A fitted model's guesses for real and hypothetical materials (not simulated directly):

Within ML-r²SCAN+rVV10, Cs4CdAs2 in R-3m is found to have a shear modulus of 5 GPa.